Estimated by a model fitted to DFT

Crystal; Method; Remark; Work of separation [J/m²]
P-3m1 Ge2Sb2Te5(0001) on Pnma MgB4(100); ML-predicted r²SCAN+rVV10; -; 0.52
Im-3m W(110) on Fd-3m Si(111); ML-predicted r²SCAN+rVV10; this method failed a lab check: work of separation; 3.84
Nb2O5(100) with a RhTe(10-10) overlayer; ML-predicted r²SCAN+rVV10; this method failed a lab check: work of separation; 0.33
Y(0001)/MoSi2(001) (molybdenum disilicide type) interface; ML-predicted r²SCAN+rVV10; this method has passed no lab check, and failed one on pairs that react; 3.8
CdZnTe2(100) [zincblende (110)] with a BaPbO3(100) overlayer; ML-predicted r²SCAN+rVV10; -; 1.17
Rb2TeCl6(100) with a LaTe(100) overlayer; ML-predicted r²SCAN+rVV10; this method failed a lab check: work of separation; 0.37
Bi(0001) with a LaGa2(10-11) overlayer; ML-predicted r²SCAN+rVV10; -; 0.89
YAlO3(001) with a Nb3Si(110) overlayer; ML-predicted r²SCAN+rVV10; this method failed a lab check: work of separation; 2.1